Estimates for ideal, clean interfaces

| Formula | Theory | Work of separation W_sep [J/m2] |
|---|---|---|
| P63/mmc AuSn(10-10) on Fm-3m ZrC(100) | ML-r2SCAN+rVV10 | 1.68 |